Estimates, from a fitted model

# ML-estimated Debye temperature [kelvin]
Er3Ge4Ru2, 288
AgCdPO4, 306
Fe2.81V0.19Ge, 393
TaZn6, 328
Ge13Eu, 283
TmI4Cl3, 108
YCoCu5, 329
Mn3Se4, 224
NaAl0.97Ga0.03Si, 375
CIr2Mo3, 385
GdNiAsO, 267
CaTi2Ga4, 372
Ta0.9Re0.1, 274
Ba0.6K0.4SbO3, 448
Ce5Fe2O6, 341
Ba0.24Sr0.76Sn3, 187